Output of a DFT surrogate for real and hypothetical materials (not simulated directly).

LaPtNbO$_{6}$(001) surface (P$\bar{1}$), from the bulk band edges / ML-HSE / IP: 5.8 eV
CsRb$_{4}$Zn$_{4}$Ag$_{3}$Cl$_{16}$(0001) surface (P6$_{3}$/mmc), from the bulk band edges / ML-HSE / IP: 6.6 eV
Na2AlO(BO3) (P3121), (02-23) surface, from the bulk band edges / ML-r²SCAN / IP: 6.1 eV
MnGe(BO$_{3}$)$_{2}$(0001) surface (R$\bar{3}$), from the bulk band edges / ML-HSE / IP: 5.4 eV
Ca$_{4}$Al$_{6}$WO$_{16}$(100) surface (I$\bar{4}$), from the bulk band edges / ML-r²SCAN / IP: 6.9 eV
YWN$_{3}$(010) surface (C2/c), from the bulk band edges / ML-HSE / IP: 6.7 eV
LaNbO$_{4}$(110) surface (I4$_{1}$/amd), from the bulk band edges / ML-HSE / IP: 8.5 eV
SrSn2F6 (P-1), (-111) surface, from the bulk band edges / ML-HSE / IP: 6.5 eV
SmNa₂P₂S₇ (C2), (201̄) slab, from the bulk band edges / ML-r2SCAN+rVV10 (remark: 4f levels left out) / IP: 5.8 eV
Na20La2Zr4Si6Sn3Se30 (P3221), (10-10) surface, from the bulk band edges / ML-HSE / IP: 4.2 eV
BaCaSi(100) surface (Pnma), from the bulk band edges / ML-HSE / IP: 2.1 eV
Mg3Nb2O8 (Cmce), (010) surface, from the bulk band edges / ML-HSE / IP: 9.3 eV
In2Si2O7 (C2/m), (010) surface, from the bulk band edges / ML-r²SCAN / IP: 7.2 eV
Sr3GeO5 (I4/mcm), (112) surface, from the bulk band edges / ML-HSE / IP: 3.3 eV
RbKAgBi(100) surface (Ama2), from the bulk band edges / ML-HSE / IP: 2.3 eV
Mg$_{2}$HfO$_{4}$(101) surface (P4$_{1}$22), from the bulk band edges / ML-HSE / IP: 6.7 eV
K2Rb2RuPtCl10O (P-1), (001) surface, from the bulk band edges / ML-r2SCAN+rVV10 / IP: 5.7 eV
KZn₄B₃O₉ (P2/c), (101) slab, from the bulk band edges / ML-r²SCAN / IP: 6.5 eV
PbHf$_{3}$O$_{7}$(101) surface (P2$_{1}$/m), from the bulk band edges / ML-r²SCAN / IP: 6.1 eV
NaTl3Cu4Te2O12 (C2/m), (001) surface, from the bulk band edges / ML-HSE / IP: 5.7 eV
LiCrSiO$_{4}$(001) surface (P4$_{1}$22), from the bulk band edges / ML-r2SCAN+U+rVV10 / IP: 6.5 eV
PuClF$_{2}$(010) surface (Cmcm), from the bulk band edges / ML-HSE / IP: 7.1 eV
LaGdGeO5 (Pnma), (101) surface, from the bulk band edges / ML-r²SCAN / IP: 5.9 eV
TlSc$_{2}$CuS$_{4}$(100) surface (Cmcm), from the bulk band edges / ML-HSE / IP: 5.2 eV
RaGa$_{2}$B$_{2}$O$_{7}$(110) surface (Cmcm), from the bulk band edges / ML-HSE / IP: 7.6 eV
H$_{2}$U$_{2}$O$_{7}$(102) surface (P4/ncc), from the bulk band edges / ML-r²SCAN / IP: 7.3 eV
Ca$_{7}$Ru(BO$_{3}$)$_{6}$(11$\bar{2}$0) surface (R$\bar{3}$), from the bulk band edges / ML-r²SCAN / IP: 3.5 eV
Sn$_{2}$S$_{3}$(10$\bar{1}$) surface (P2$_{1}$/m), from the bulk band edges / ML-HSE / IP: 5.4 eV
AlHO (Cmmm), (111) surface, from the bulk band edges / ML-HSE / IP: 7.2 eV
Mg$_{2}$Pa$_{3}$BiO$_{12}$(001) surface (P$\bar{1}$), from the bulk band edges / ML-r²SCAN / IP: 6.7 eV
Ca$_{2}$Ta$_{2}$Ti$_{2}$O$_{9}$(100) surface (I4mm), from the bulk band edges / ML-r²SCAN / IP: 2.9 eV
Sr3(AsO4)2 (R-3m), (0001) surface, from the bulk band edges / ML-HSE / IP: 5.7 eV